Machine-learning estimates, not calculations

1. low quartz (SiO2), Te dopant on an O site complexed with a Si monovacancy: ML-estimated HSE06 (remark: shallow levels aren't counted) transition level above valence band (+2/+1) 2.22 eV
2. baddeleyite-type HfO2, Cu dopant on a Hf site complexed with a Si dopant on a Hf site: estimated HSE06 (remark: shallow levels aren't counted) transition level below conduction band (-2/-3) 2.57 eV
3. zinc-blende GaAs, interstitial vanadium diffusion, charge state 0: surrogate HSE06 migration barrier 1.16 eV
4. Si-I, substitutional Al atom complexed with a substitutional Pd atom: ML-estimated HSE06 (remark: shallow levels aren't counted) transition level above valence band (+1/0) 0.38 eV
5. zinc-blende InP, interstitial C atom complexed with an interstitial Cr atom: surrogate HSE06 binding energy (positive if they attract) (C_i(+1) + Cr_i(+1) → C_i–Cr_i(+2)) 0.85 eV
6. theta-Al2O3, interstitial Cu atom complexed with an interstitial H atom: estimated HSE06 binding energy (positive if they attract) (Cu_i(+1) + H_i(+1) → Cu_i–H_i(+2)) -0.26 eV
7. molybdenite (MoS2) (space group P63/mmc), Nb dopant on a Mo site complexed with a Sc dopant on a Mo site: ML-predicted HSE06 (remark: shallow levels aren't counted) transition level above valence band (-2/-3) 1.02 eV
8. zinc-blende SiGe, Ca dopant on a Ge site complexed with a Lu dopant on a Si site, ordered alloy: ML-predicted HSE06 (remark: shallow levels aren't counted) transition level above valence band (-1/-2) 0.96 eV
9. cubic GaSb, interstitial Cl atom complexed with an interstitial N atom: ML-predicted HSE06 binding energy (positive if they attract) (Cl_i(+1) + N_i(-1) → Cl_i–N_i(0)) 0.91 eV
10. beta-Ga2O3 (space group C2/m), Br dopant on an O site complexed with a S dopant on an O site: ML-HSE06 (remark: shallow levels aren't counted) transition level above valence band (+3/+1) 1.35 eV
11. baddeleyite (ZrO2), Al dopant on a Zr site complexed with a W dopant on a Zr site: ML-HSE06 binding energy (positive if they attract) (Al_Zr(-1) + W_Zr(-1) → Al_Zr–W_Zr(-2)) -0.07 eV
12. Cu2O (space group Pn-3m), Ba on Cu's site next to P on O's site: surrogate HSE06 binding energy (positive if they attract) (Ba_Cu(+1) + P_O(0) → Ba_Cu–P_O(+1)) 0.35 eV
13. cubic Sc2O3 (space group Ia-3), Li dopant on a Sc site complexed with a Zr dopant on a Sc site: ML-predicted HSE06 binding energy (positive if they attract) (Li_Sc(-2) + Zr_Sc(+1) → Li_Sc–Zr_Sc(-1)) 0.69 eV
14. rock-salt MgO, Ca dopant on a Mg site complexed with a Zn dopant on a Mg site: estimated HSE06 (remark: shallow levels aren't counted) transition level above valence band (+2/+1) 0.09 eV
15. h-BN, F dopant on a N site complexed with a F dopant on a N site: ML-HSE06 binding energy (positive if they attract) (F_N(0) + F_N(0) → F_N–F_N(0)) 1.54 eV
16. rutile TiO2, Cl dopant on an O site complexed with a Si dopant on an O site: ML-HSE06 binding energy (positive if they attract) (Cl_O(+1) + Si_O(0) → Cl_O–Si_O(+1)) 0.26 eV
17. 4H-SiC, Mg dopant on a C site complexed with a Ti dopant on a Si site: ML-HSE06 binding energy (positive if they attract) (Mg_C(+3) + Ti_Si(0) → Mg_C–Ti_Si(+3)) 0.89 eV
18. rhombohedral AlLaO3, Fe dopant on an Al site complexed with an interstitial Cl atom: ML-HSE06 (remark: shallow levels aren't counted) transition level below conduction band (0/-1) 2.06 eV
19. zinc-blende GaP, Sc dopant on a Ga site complexed with an interstitial Ni atom: surrogate HSE06 binding energy (positive if they attract) (Sc_Ga(0) + Ni_i(+2) → Sc_Ga–Ni_i(+2)) 0.2 eV
20. bixbyite In2O3 (space group Ia-3), Zr on In's site next to interstitial N: ML-predicted HSE06 (remark: shallow levels aren't counted) transition level above valence band (+3/+2) 0.82 eV
21. α-quartz GeO2, Ti dopant on a Ge site complexed with a Ge monovacancy: estimated HSE06 binding energy (positive if they attract) (Ti_Ge(+1) + v_Ge(0) → Ti_Ge–v_Ge(+1)) 1.95 eV
22. ZnGaInO4 (space group P2/m), Zr dopant on a Zn site complexed with an interstitial Co atom, ordered alloy: ML-estimated HSE06 (remark: shallow levels aren't counted) transition level above valence band (+4/+3) 1.26 eV
23. ZrSiO4 (space group I41/amd), Cd on Zr's site next to Lu on Si's site: ML-HSE06 binding energy (positive if they attract) (Fermi level at the valence band's top) 0.76 eV
24. Si2N2O (space group Cmc21), Lu dopant on a Si site complexed with an interstitial vanadium atom: ML-predicted HSE06 binding energy (positive if they attract) (Lu_Si(-1) + vanadium_i(+1) → Lu_Si–vanadium_i(0)) 1.39 eV